Surrogate-model predictions for materials that may not exist (not calculations).

ML-DFT (r2SCAN) run on crystalline HfTaC2/a-HfO2 stack, interfacial oxygen 4.5 nm⁻² (remark: a learned potential made the glass; this method failed a lab check) finished: gate electrode EWF = 3.61 eV
ML-DFT (r2SCAN) run on Mg3Ta on amorphous SiO2 (remark: a learned potential made the glass; this method failed a lab check) finished: gate electrode EWF = 3.35 eV
ML-DFT (r2SCAN) run on Fe3Ir on amorphous ZrO2 (remark: a learned potential made the glass; this method failed a lab check) finished: gate electrode EWF = 4.44 eV
ML-DFT (r2SCAN) run on CrSb/a-Al2O3 stack (remark: a learned potential made the glass; this method failed a lab check) finished: gate electrode EWF = 4.67 eV
ML-DFT (r2SCAN) run on TaSi3/a-ZrO2 stack, interfacial oxygen 2 nm⁻² (remark: a learned potential made the glass; this method failed a lab check) finished: gate electrode EWF = 3.99 eV
ML-DFT (r2SCAN) run on Be3Pt/a-SiO2 stack (remark: a learned potential made the glass; this method failed a lab check) finished: gate electrode EWF = 4.06 eV
ML-DFT (r2SCAN) run on BaSr on amorphous Al2O3 (remark: a learned potential made the glass; this method failed a lab check) finished: gate electrode EWF = 3.28 eV
ML-DFT (r2SCAN) run on Tl3Zr/a-HfO2 stack (remark: a learned potential made the glass; this method failed a lab check) finished: gate electrode EWF = 3.64 eV